{"compound": "Cu12Pt5O19", "space_group": "Cmmm", "system": "(110) surface", "method": "ML-PBEsol", "work function [eV]": 5.51}